Predictions of a model fitted to DFT for real and hypothetical materials:

ML-r2SCAN predicts that K₂MgSiTe₄ (space group P4/nmm) has an enthalpy of formation of -0.85 eV atom⁻¹.

ML-r2SCAN predicts that Ti5MnRh6 (space group P2/m) has a predicted band gap of 0.00 eV.

ML-r²SCAN+rVV10 with HSE06 band edges predicts that Fm-3m KBr(100) on P-43m Cu3TaTe4(100) has a valence band offset (KBr relative to Cu<sub>3</sub>TaTe<sub>4</sub>) of -2.25 eV.

ML-HSE06 + SOC gives the Al<sub>0.875</sub>Ga<sub>0.125</sub>As<sub>0.625</sub>P<sub>0.375</sub>/In<sub>x</sub>Ga<sub>1−x</sub>P (x = 0.4375) interface, pseudomorphic on GaAs(001) (remark: this method failed a lab check) a valence band offset (Al<sub>0.875</sub>Ga<sub>0.125</sub>As<sub>0.625</sub>P<sub>0.375</sub> relative to In<sub>0.4375</sub>Ga<sub>0.5625</sub>P) of -0.14 eV.

ML-HSE06 + SOC predicts that the GaAs/Al<sub>x</sub>Ga<sub>1−x</sub>N (x = 0.5625) interface, pseudomorphic on GaN(0001) (remark: this method failed a lab check) has a conduction band offset (Al<sub>0.5625</sub>Ga<sub>0.4375</sub>N relative to GaAs) of 0.65 eV.

ML-r²SCAN+rVV10 gives CdBr<sub>2</sub>(0001) deposited on SnO<sub>2</sub>(100), coincidence cell 3 (remark: this method failed a lab check) an interfacial work of separation of 0.21 J/m2.

ML-r2SCAN predicts that V<sub>Nb</sub><sup>0</sup> in Nb<sub>2</sub>PtNi<sub>3</sub> (space group P6<sub>3</sub>/mmc) (Nb-rich limit) has an E<sub>form</sub> of 2.42 eV.

ML-r²SCAN+rVV10 gives a C<sub>7</sub>H<sub>11</sub>N<sub>3</sub>O<sub>2</sub>S(01-1) slab (space group P-1) an ionization energy of 5.42 eV.

ML-r²SCAN with HSE06's shift predicts that amorphous Li51Si31Mg18 oxide (remark: a learned potential made the glass; this method failed a lab check) has a predicted band gap energy by the Tauc method of 5.77 eV.

ML-HSE06 predicts that Ag7SrF12 (space group R-3) has a predicted band gap of 0.00 eV.

ML-r²SCAN on a learned potential's paths predicts that Al migration by the interstitial mechanism in HfAl4C4 (space group P-3m1) (path: the easiest) has an E<sub>m</sub> of 1.23 eV.

ML-r2SCAN predicts that NdHo<sub>3</sub>S<sub>6</sub> (space group P2<sub>1</sub>/m) (remark: without LO-TO splitting) has a highest optical phonon frequency at Γ of 342 cm⁻¹.

ML-r2SCAN gives amorphous Ti<sub>0.74</sub>Zr<sub>0.26</sub>O<sub>2</sub> (remark: a learned potential made the glass) a zero-frequency dielectric constant of 29.5.

ML-r²SCAN+U+rVV10 gives Rb<sub>3</sub>MoF<sub>8</sub> (space group Cmc2<sub>1</sub>) an enthalpy of formation of -2.89 eV atom⁻¹.

ML-r²SCAN+rVV10 gives Sn(100)/CoSi<sub>2</sub>(111) (remark: this method failed a lab check) an interfacial work of separation of 1.72 J/m2.

ML-r²SCAN with hybrid band edges predicts that a-Hf<sub>0.8</sub>Ba<sub>0.2</sub>O<sub>1.8</sub> on a 1L MoTe<sub>2</sub> substrate (remark: a learned potential made the glass; this method failed a lab check) has a conduction band offset (Hf<sub>0.8</sub>Ba<sub>0.2</sub>O<sub>1.8</sub> relative to MoTe<sub>2</sub>) of 2.41 eV.